# Machine-learning estimates for real and hypothetical materials

formula & space group & system & functional & remark & result \\
\hline
Mg3Cd2HgS6 & Pbcn & Hg vacancy & ML-HSE06 & further charges may be stable & acceptor ionization energy (1−/0) 1.05 eV \\
amorphous Nb0.8Ti0.2O2.06N0.23 on 4H-SiC & - & - & ML-r2SCAN with hybrid band edges & a learned potential made the glass; this method failed a lab check & conduction band offset (Nb$_{0.8}$Ti$_{0.2}$O$_{2.06}$N$_{0.23}$ minus 4H-SiC) -0.42 eV \\
YPbCsBr$_{6}$ & P312 & - & ML-r2SCAN+rVV10 & - & hole effective mass m$_{p}$* 10.5 mₑ \\
amorphous Zr21Si12Te67 & - & - & ML-r2SCAN+rVV10 & a learned potential made the glass & material density 5.05 g/cm^3 \\
MgY$_{2}$LaC & P6$_{3}$/mmc & - & ML-r2SCAN+rVV10 & - & shear modulus G 29.8 GPa \\
AlGaZnTe$_{4}$ & I-4 & - & ML-r2SCAN & without LO-TO splitting & top zone-centre optical mode 309 1/cm \\
CdTe (001) contacted by WB & - & - & ML-r2SCAN & - & interfacial energy per unit area (γ$_{int}$) 1.94 J m-2 \\
Zn$_{9}$Cu$_{2}$Y$_{3}$ & Immm & - & ML-r2SCAN & - & shear modulus G 43.7 GPa \\
HgLi$_{2}$GeSe$_{4}$ & I-4 & - & ML-r2SCAN & - & shear modulus G 14.4 GPa \\
orthorhombic Si$_{2}$CN$_{4}$ (100)/tetragonal SnO$_{2}$ (110) interface, lattice match 4 & - & - & ML-r2SCAN+rVV10 with HSE06 band edges & - & valence band offset of Si$_{2}$CN$_{4}$ with respect to SnO$_{2}$ 1.56 eV \\
Hf4Ta3Ti4Nb3 & Cmcm & - & ML-r2SCAN & - & orientation-averaged linear expansion coefficient α(300 K) 7.4 ppm/°C \\
BiCo$_{2}$Y$_{5}$ & I4/mcm & - & ML-r2SCAN & - & orientation-averaged linear expansion coefficient α(300 K) 14.5 ppm/°C \\